Surrogate-model predictions

[ML-r2SCAN] zirconium dioxide [P42/nmc], interstitial Mo diffusion, tetragonal, q=+2: migration barrier = 2.01 eV
[ML-estimated r2SCAN] germanium [Fd-3m], vacancy-mediated vanadium diffusion on the Ge sublattice, diamond-cubic, q=-1: migration barrier = 1.46 eV
[surrogate HSE06] silicon carbide [P63mc], diffusion of the Zr(Si)-V(Si) complex, 4H, q=-1: migration barrier = 4.03 eV
[ML-HSE06] zinc telluride [F-43m], interstitial Ta diffusion, zinc-blende, q=+1: migration barrier = 1.3 eV
[surrogate r2SCAN] Si2N2O [Cmc21], B migration by the interstitial mechanism, orthorhombic, charge 0: migration barrier = 1.85 eV
[ML-predicted r2SCAN] gallium antimonide [F-43m], interstitial N diffusion, zinc-blende, q=-2: migration barrier = 1.13 eV
[ML-estimated r2SCAN] tin dioxide [P42/mnm], diffusion of the Y(Sn)-V(Sn) complex, rutile, q=-5: migration barrier = 2.81 eV